Estimates, from a fitted model

Columns: ML-estimated Debye characteristic temperature [K]; ML-estimated modulus of rigidity [GPa]; ML-estimated thermal conductivity κ [W/mK]; ML-estimated nanoindentation hardness [gigapascals]
NiMnS<sub>3</sub> is 360 41.3 3.13 3.90
Co<sub>4</sub>TlLu is 262 47.9 12.6 4.39
AuVO<sub>2</sub> is 341 65 30.6 6.8
Ir<sub>3</sub>Mg<sub>2</sub>Si is 348 96 46.1 11.9
cubic CuMgLa<sub>4</sub> (space group #216) is 165 14.6 1.66 1.59
SnP<sub>2</sub> is 308 34.2 15.0 3.67
hexagonal Y<sub>0.85</sub>Tb<sub>0.15</sub> (space group #191) is 222 24.4 10.3 0.51
SmRh0.97Ru0.03Ge3 (space group I4mm) is 295 44.4 15.3 3.45
Bi<sub>2</sub>Cu<sub>2</sub>YGe<sub>2</sub>Te<sub>4</sub> is 186 20.2 0.94 2.12
B4CO4 is 1036 121 34.0 21.9
TaNi<sub>2</sub>SbO<sub>6</sub> is 418 68 2.62 7.8
WMnCuO<sub>6</sub> is 436 67 3.82 7.8
GaV<sub>2</sub>Cs is 190 16.7 3.84 2.58
Rh<sub>2</sub>NbSi<sub>2</sub> is 402 95 20.0 10.1
Hg<sub>0.3</sub>Cd<sub>0.7</sub>Te is 150 14.5 1.17 0.60
Ce2Au3Si5 is 282 55 7.2 5.5
Mg<sub>3</sub>LaSb<sub>4</sub>O<sub>12</sub> is 409 50 1.89 6.9
Dy<sub>3</sub>Ba<sub>0.1</sub>Mg<sub>0.4</sub>SiSe<sub>7</sub> is 234 28.2 0.75 4.08
Pt<sub>3</sub>MoF<sub>12</sub> is 187 12.4 1.64 2.75
Zn0.67Mn0.33 (space group Fm-3m) is 338 44.9 24.5 2.54
ErSmSSeO is 269 42.4 2.44 4.41
YC<sub>6</sub> is 546 102 41.7 19.3
Sm<sub>3</sub>Sb<sub>4</sub>Cd<sub>7</sub> is 196 25.2 3.58 1.80
YB<sub>6</sub>Br<sub>12</sub> is 145 6.3 1.43 1.38